Machine-learning estimates, not calculations

| compound | method | remark | result |
|---|---|---|---|
| R-3m KNdS2 (10-14) deposited on I-42m Cu2ZnSiTe4 (110) | estimated r2SCAN+rVV10 | - | work of separation per unit area 0.49 J m⁻² |
| R-3 ZnPtF6 (01-12) deposited on R-3 ZnSnF6 (01-12) | estimated r2SCAN+rVV10 | - | work of separation per unit area 1.04 J m⁻² |
| Pnma IrGe (011) deposited on P-3m1 PdTe2 (0001) | estimated r2SCAN+rVV10 | - | work of separation per unit area 1.23 J m⁻² |
| Fd-3m YPt2 (100) deposited on Cmcm YGe3 (010) | estimated r2SCAN+rVV10 | - | work of separation per unit area 3.09 J m⁻² |
| R-3m RbHoSe2 (0001) deposited on F-43m GaAs (111)A | estimated r2SCAN+rVV10 | - | work of separation per unit area 0.29 J m⁻² |
| P6_3/mmc Ti (10-11) deposited on P-3m1 Ta2C (0001) | estimated r2SCAN+rVV10 | - | work of separation per unit area 5.13 J m⁻² |
| Pnma PtSi (011) deposited on P4/mmm NbIr (101) | estimated r2SCAN+rVV10 | - | work of separation per unit area 3.4 J m⁻² |
| Cmcm TaB (001) deposited on R-3m SrSn2As2 (0001) | estimated r2SCAN+rVV10 | - | work of separation per unit area 1.59 J m⁻² |
| I4_1md NbP (001) deposited on I-42d CdSnP2 (100) | estimated r2SCAN+rVV10 | this method failed a lab check: work of separation | work of separation per unit area 2.62 J m⁻² |
| P63/mmc Nb2GaC(0001) on Fm-3m LaSe(100) | estimated r2SCAN+rVV10 | - | work of separation per unit area 1.99 J m⁻² |
| Fm-3m LuS(100) on P4mm BaTiO3(100) | estimated r2SCAN+rVV10 | this method failed a lab check: work of separation | work of separation per unit area 1.81 J m⁻² |
| Fm-3m ZrC(100) on I-42d MgSiAs2(110) | estimated r2SCAN+rVV10 | this method failed a lab check: work of separation | work of separation per unit area 1.53 J m⁻² |
| Fm-3m ScAs (100) deposited on I4_1/a BaWO4 (001) | estimated r2SCAN+rVV10 | this method failed a lab check: work of separation | work of separation per unit area 1.16 J m⁻² |
| Im-3m Cr (100) deposited on Pm-3m FeNi3 (110) | estimated r2SCAN+rVV10 | - | work of separation per unit area 4.19 J m⁻² |
| Fm-3m RbI (110) deposited on Pnma GdGaO3 (100) | estimated r2SCAN+rVV10 | - | work of separation per unit area 0.62 J m⁻² |
| Sn-ended SrSnO3 (010) (orthorhombic perovskite structure)–Au (001) interface | estimated r2SCAN+rVV10 | this method failed a lab check: a work of adhesion's change between two substrates | interface separation energy 1.16 J m⁻² |
| F-43m BP(110) on Cmc21 BaZnF4(110) | estimated r2SCAN+rVV10 | - | work of separation per unit area 0.94 J m⁻² |
| P63/mmc CuS(0001) on Cmcm SrSn(001) | estimated r2SCAN+rVV10 | - | work of separation per unit area 1.3 J m⁻² |
| Im-3m Na (111) deposited on Pm-3n Mo3Si (111) | estimated r2SCAN+rVV10 | - | work of separation per unit area 1.41 J m⁻² |
| P63/mmc Hf(0001) on I-42d CuInSe2(110) | estimated r2SCAN+rVV10 | this method failed a lab check: work of separation | work of separation per unit area 2.49 J m⁻² |
| P6/mmm ZrB2 (11-20) deposited on Cmcm NbB (111) | estimated r2SCAN+rVV10 | - | work of separation per unit area 4.81 J m⁻² |
| Cmcm SrSn (010) deposited on Pm-3m ScAl3 (111) | estimated r2SCAN+rVV10 | - | work of separation per unit area 1.12 J m⁻² |
| F-43m SiC (111)A deposited on R-3 Ba2BiSbO6 (0001) | estimated r2SCAN+rVV10 | - | work of separation per unit area 2.7 J m⁻² |
| Fm-3m RbCl (100) deposited on P4_2/mnm MgTa2O6 (100) | estimated r2SCAN+rVV10 | - | work of separation per unit area 0.48 J m⁻² |
| P-62m Pd2Si (10-10) deposited on R-3 SbI3 (10-11) | estimated r2SCAN+rVV10 | this method failed a lab check: work of separation | work of separation per unit area 1.12 J m⁻² |
| I4/mmm WSi2 (001) deposited on P6_3/mmc MnSb (10-10) | estimated r2SCAN+rVV10 | - | work of separation per unit area 1.81 J m⁻² |
| P4/mmm NbIr (110) deposited on Fm-3m NaCl (100) | estimated r2SCAN+rVV10 | this method failed a lab check: work of separation | work of separation per unit area 0.99 J m⁻² |
| Fddd TiGe2(010) on P63/mmc Na3P(10-10) | estimated r2SCAN+rVV10 | this method failed a lab check: work of separation | work of separation per unit area 0.92 J m⁻² |
| Fm-3m Co2MnSn (100) deposited on R32 Ni3Se2 (10-11) | estimated r2SCAN+rVV10 | - | work of separation per unit area 2.82 J m⁻² |
| P6_3/mmc PtSn (10-10) deposited on P6_3mc CdSe (11-20) | estimated r2SCAN+rVV10 | this method failed a lab check: work of separation | work of separation per unit area 0.66 J m⁻² |
| P4/mmm MnPt (101) deposited on P-31m Ta2N (11-2-1) | estimated r2SCAN+rVV10 | - | work of separation per unit area 3.79 J m⁻² |
| R-3m Ba2NF (0001) deposited on I4_1/a SrZnF4 (112) | estimated r2SCAN+rVV10 | - | work of separation per unit area 1.15 J m⁻² |